Estimates from a network trained on simulations for real and hypothetical materials (not simulated directly):

## Zr2AlP3 (P-4m2)
ML-r²SCAN results
Drude plasma frequency: 4.0 eV

## La5CoPdAu6 (P-3m1)
ML-r²SCAN results
Drude plasma frequency: 2.8 eV

## Be₂CoTi (I4/mmm, tetragonal)
ML-r²SCAN results
Drude plasma frequency: 3.9 eV

## CCo₂FeMg (C2/m, monoclinic)
ML-r²SCAN results
Drude plasma frequency: 2.1 eV